GaCl₃O₁₂ (P6₃/m)
functional: ML-r2SCAN shifted to the HSE06 gap
estimated absorption edge offset above E_g: 0.663 eV

K₈Po₃TeI₈Cl₁₆ (R3)
functional: ML-r2SCAN+rVV10 shifted to the HSE06 gap
estimated absorption edge offset above E_g: 0.132 eV

MnCdSnTe₃ (P3m1)
functional: ML-r2SCAN+rVV10 shifted to the HSE06 gap
estimated absorption edge offset above E_g: 0.221 eV

U₃PbK₂O₁₂ (R3̄m)
functional: ML-r2SCAN shifted to the HSE06 gap
estimated absorption edge offset above E_g: 0.311 eV

Cr₃TaYCl₁₈F₁₄ (P6₃mc)
functional: ML-r2SCAN+rVV10 shifted to the HSE06 gap
estimated absorption edge offset above E_g: 0.037 eV

ordered Mg₀.₂₅Cd₀.₆₂₅Hg₀.₁₂₅Te (I4/mcm)
functional: ML-r2SCAN shifted to the HSE06 gap + spin-orbit coupling
estimated absorption edge offset above E_g: 0.108 eV

CrSi₂O₅ (P3̄)
functional: ML-r2SCAN+U shifted to the HSE06 gap
estimated absorption edge offset above E_g: 0.111 eV

BeNaKF₄ (P2₁/m)
functional: ML-r2SCAN shifted to the HSE06 gap
estimated absorption edge offset above E_g: 0.254 eV

Al₂Sr₃N₄ (Pnna)
functional: ML-r2SCAN shifted to the HSE06 gap
estimated absorption edge offset above E_g: 0.377 eV

ordered Na₀.₅Li₀.₅ScTe₂ (P2/m)
functional: ML-r2SCAN+rVV10 shifted to the HSE06 gap
estimated absorption edge offset above E_g: 0.728 eV

Al3Ga2C3N9 (P3m1)
functional: ML-r2SCAN+rVV10 shifted to the HSE06 gap
estimated absorption edge offset above E_g: 0.856 eV

LiTaCoSnS4 (Pmn21)
functional: ML-r2SCAN shifted to the HSE06 gap
estimated absorption edge offset above E_g: 0.172 eV

BeZnSiO₄ (R3c)
functional: ML-r2SCAN shifted to the HSE06 gap
estimated absorption edge offset above E_g: 0.385 eV

C₆H₆YBrO₄ (Cmcm)
functional: ML-r2SCAN+rVV10 shifted to the HSE06 gap
estimated absorption edge offset above E_g: 0.205 eV

Al₂BiTe₄ (P4₁2₁2)
functional: ML-r2SCAN+rVV10 shifted to the HSE06 gap
estimated absorption edge offset above E_g: 0.142 eV

FeRb₃Na₃O₈ (C2/m)
functional: ML-r2SCAN shifted to the HSE06 gap
estimated absorption edge offset above E_g: 0.078 eV

Y₂SrGe₄O₁₂ (C2/c)
functional: ML-r2SCAN shifted to the HSE06 gap
estimated absorption edge offset above E_g: 0.192 eV

K₁₀Rb₃AgAs₇Pt₂Au₉ (P1̄)
functional: ML-r2SCAN+rVV10 shifted to the HSE06 gap
estimated absorption edge offset above E_g: 0.193 eV

ordered K₀.₅Li₀.₅SbS₂ (C2)
functional: ML-r2SCAN shifted to the HSE06 gap
estimated absorption edge offset above E_g: 0.193 eV

C₃₄H₂₂N₂S₆ (P1̄)
functional: ML-r2SCAN+rVV10 shifted to the HSE06 gap
estimated absorption edge offset above E_g: 0.051 eV

Na3LaBi2S6 (C2/m)
functional: ML-r2SCAN shifted to the HSE06 gap + spin-orbit coupling
estimated absorption edge offset above E_g: 0.223 eV

AgFeSi2O6 (C2/c)
functional: ML-r2SCAN+U shifted to the HSE06 gap
estimated absorption edge offset above E_g: 0.043 eV

NbNaKOF₅ (P4/nmm)
functional: ML-r2SCAN shifted to the HSE06 gap
estimated absorption edge offset above E_g: 0.104 eV

Ba₃SbP (P2₁/c)
functional: ML-r2SCAN+rVV10 shifted to the HSE06 gap
estimated absorption edge offset above E_g: 0.138 eV

Ge₁₂H₁₉NO₇ (P2₁)
functional: ML-r2SCAN+rVV10 shifted to the HSE06 gap
estimated absorption edge offset above E_g: 0.119 eV

MgPbBr4 (C2/m)
functional: ML-r2SCAN+rVV10 shifted to the HSE06 gap
estimated absorption edge offset above E_g: 0.359 eV

HfY₂Ag₂S₆ (P3̄1m)
functional: ML-r2SCAN shifted to the HSE06 gap
estimated absorption edge offset above E_g: 0.600 eV

Ga₂Ba₃N₄ (C2/c)
functional: ML-r2SCAN+rVV10 shifted to the HSE06 gap
estimated absorption edge offset above E_g: 0.214 eV

SnAgKBr₇ (P2₁)
functional: ML-r2SCAN+rVV10 shifted to the HSE06 gap
estimated absorption edge offset above E_g: 0.047 eV

BiLiK₂ (Cmcm)
functional: ML-r2SCAN+rVV10 shifted to the HSE06 gap
estimated absorption edge offset above E_g: 0.243 eV

ThPbTl₂Se₄ (P2/m)
functional: ML-r2SCAN+rVV10 shifted to the HSE06 gap
estimated absorption edge offset above E_g: 0.668 eV

Sr₆TeWO₁₂ (P4̄)
functional: ML-r2SCAN shifted to the HSE06 gap
estimated absorption edge offset above E_g: 0.332 eV